{"formula": "BeCdGe₂As₄", "sg": "I4̄2m, no. 121", "case": "(102) surface", "xc": "ML-r2SCAN meta-GGA", "ΔE_H* (r2SCAN) [eV]": -0.37}
{"formula": "CrSn₃I₅Cl₄", "sg": "P3̄, no. 147", "xc": "ML-r2SCAN meta-GGA", "estimated energy band gap [eV]": 1.50}
{"formula": "tin monotelluride", "sg": "Pnma, no. 62", "case": "substitutional Co on the Sn site (Co_{Sn})", "xc": "ML-r²SCAN+rVV10 with HSE06 band edges", "remark": "further charges may be stable", "(+/0) charge transition level above the VBM [eV]": 0.01}
{"formula": "Mn3VO4", "sg": "P-3m1", "xc": "ML-r2SCAN meta-GGA", "r2SCAN high-frequency relative permittivity": 5.79}
{"formula": "SrAlGe (strontium aluminum germanide)", "sg": "I4₁md, no. 109", "case": "Al–Ge antisite pair, charge: 0", "xc": "ML-r2SCAN meta-GGA", "close anti-site pair energy [eV]": 0.42}
{"formula": "HgCd₃Se₄ (mercury cadmium selenide)", "sg": "Pmn2₁, no. 31", "case": "substitutional Li on the Hg site (Li_{Hg})", "xc": "ML-HSE06 hybrid DFT", "remark": "further charges may be stable", "acceptor ionization energy (0/−) [eV]": 0.03}
{"formula": "film of largely disordered Rh₃Y on amorphous Al₂O₃, interfacial oxygen 4.5 nm⁻²", "xc": "ML-r2SCAN meta-GGA", "remark": "a learned potential made the glass", "unrelaxed work of adhesion [J/m²]": 3.38}
{"formula": "Mg₃Ti₃Nb₃Al₈Si₂", "sg": "P4/mmm, no. 123", "xc": "ML-r2SCAN meta-GGA", "Drude plasma frequency [eV]": 3.01}
{"formula": "K₆Ca₃Zr₂O₁₃ (potassium calcium zirconium oxide)", "sg": "P2₁/c, no. 14", "case": "(100) surface, from the bulk band edges", "xc": "ML-r2SCAN meta-GGA", "ionization potential (IP) [eV]": 3.11}
{"formula": "film of crystalline Ti₃V on amorphous HfSiO₄, interfacial oxygen 7 nm⁻²", "xc": "ML-r2SCAN meta-GGA", "remark": "a learned potential made the glass", "unrelaxed work of adhesion [J/m²]": 1.99}
{"formula": "melt-quenched amorphous As₅₆S₄₄", "xc": "an ML model of a learned potential", "dens. [g/cc]": 3.37}
{"formula": "BaNi₂Ge (barium nickel germanide)", "sg": "Pmmn, no. 59", "case": "(111) surface", "xc": "ML-r2SCAN meta-GGA", "workfunction [eV]": 3.11}
{"formula": "Cs₂KHfOF₅", "sg": "P1̄, no. 2", "xc": "ML-r2SCAN meta-GGA", "m_h* [m_e]": 14.4}
{"formula": "I4/mmm Pt2Si(101) on R-3m GaGeTe(0001)", "xc": "ML-r²SCAN+rVV10", "remark": "this method failed a lab check", "work of separation [J/m²]": 0.69}
{"formula": "hexagonal Sc₅Ge₃(0001) contact on rhombohedral NaBiO₃(0001)", "xc": "ML-r²SCAN+rVV10 with HSE06 band edges", "remark": "this method failed a lab check", "n-SBH [eV]": -0.63}
{"formula": "intermetallic Sc₂Cu₆Mo₃Pd", "sg": "P3̄m1, no. 164", "xc": "ML-r2SCAN meta-GGA", "bulk modulus K [GPa]": 162}